Surrogate-model predictions

At the ML-predicted r2SCAN+rVV10 level, P4/mmm CoPt(101) on I-42m Cu2ZnSiTe4(110) (remark: this method failed a lab check: work of separation) shows a work of separation of 1.5 J/m². At the ML-predicted r2SCAN+rVV10 level, tetragonal CoPt(101) grown on L12 ScRh3(111) shows a work of separation of 4.4 J/m². According to ML-predicted r2SCAN+rVV10, bcc Mo(100) grown on orthorhombic Ba3P4(100) (remark: this method failed a lab check: work of separation) has a work of separation of 3 J/m². At the ML-predicted r2SCAN+rVV10 level, orthorhombic CaTi2O4(010) grown on cubic Si(111) (remark: this method failed a lab check: work of separation) shows a work of separation of 2.1 J/m².